{"compound": "CaSc2S4", "space_group": "Fd-3m", "system": "T/K = 300", "method": "ML-DFT-r2SCAN", "isotopically pure lattice thermal conductivity [W m⁻¹ K⁻¹]": 5.2}
{"compound": "TiSi2(111) (Fddd) contact to tetragonal BiOCl(001)", "method": "ML-r2SCAN+rVV10 with HSE06 band edges", "remark": "this method failed a lab check", "n-type Schottky barrier [eV]": -0.14}
{"compound": "Mg2Al3Zn4Si3", "space_group": "Pnma", "method": "ML-DFT-r2SCAN", "plasma frequency [eV]": 4.14}
{"compound": "Cu6Mg3Sn3Se4S8", "space_group": "Cm", "system": "H interstitial (H_i)", "method": "an ML model of the study of a defect (r2SCAN, against HSE06's band edges)", "remark": "further charges may be stable", "ΔHf of the defect at EF = E_VBM + Eg/2 in its most favorable growth limit [eV]": 1.38}
{"compound": "AgCdScS3", "space_group": "C2221", "system": "(110) surface", "method": "ML-r2SCAN+rVV10", "ionisation energy [eV]": 6.05}
{"compound": "PtBi contact to 3C-SiC(100)", "method": "ML-DFT-r2SCAN", "interface energy E_int [J m⁻²]": 0.82}
{"compound": "Pd2CrS6", "space_group": "C2/m", "method": "ML-DFT-HSE06", "estimated energy gap [eV]": 0.00}
{"compound": "Mg9Si3Se10S5", "space_group": "Pnma", "method": "ML-r2SCAN and r2SCAN+rVV10", "ion-clamped dielectric constant": 5.38}